Machine-learning estimates for known or invented materials (not calculations)

compound  symmetry  functional  cohesive energy Ec [eV/atom]
FeGeNiZnCu2  P3m1  ML-r2SCAN meta-GGA  3.79